Surrogate-model predictions

1. P-3m1 Ta2C(01-11) on Fd-3m LaRh2(111): ML-estimated r²SCAN+rVV10 work of separation (WoS) 2.98 J/m²
2. Pm-3m HoRh(110) on I4/mmm Hf3Te2(001): ML-estimated r²SCAN+rVV10 work of separation (WoS) 1.13 J/m²
3. P63/mmc Ta2GaC(0001) on F-43m BeTe(111)B: ML-estimated r²SCAN+rVV10 (remark: this method failed a lab check: work of separation) work of separation (WoS) 2.13 J/m²
4. P63/mmc Nb2AlC(0001) on Fm-3m ZrN(100): ML-estimated r²SCAN+rVV10 work of separation (WoS) 2.68 J/m²